Estimates, from a fitted model

Table. ML-estimated band gap [electronvolts].
AsOI | 2.54
Sb1.2Bi0.8SeS2 | 1.05
Br5 Sb1 | 2.19
In1.8B0.2O3 | 3.38
VPS1.6Se2.4 | 1.14
In1.692Sb0.112Ga0.188S3 (P-3m1) | 2.27
As2 O21 Pb4 Te6 | 3.67
Co2 S3 (Pbcn) | 0.47
W7MoSe15.95S0.05 | 1.62
Mn0.85Fe0.15Te | 1.27
In1.8Cu0.2Se2.65 | 1.27
YKSe2 | 3.27
Mg0.01Zn2.99As2 | 1.01
Ba1 Cu2 Ge1 Te4 | 0.85
F11Hg3Li2Rb3 | 4.45
K0.8H1.2CdSe2O6 | 4.80
Cs1 Mo2 O8 Tb1 | 3.72
Cd0.5In2.25Cs0.2125Rb0.0375Te4 | 1.25
Br3 Ga1 Mn4 O4 | 3.69
Rh2 Se3 (Pbcn) | 0.54
AlAu3Se4 | 0.84
Mg0.6Mn0.4GeN2 | 2.93
Al0.9Cu1.68Se1.32 | 2.00
Rb3Bi0.1Sb1.9Cl9 (P321) | 2.74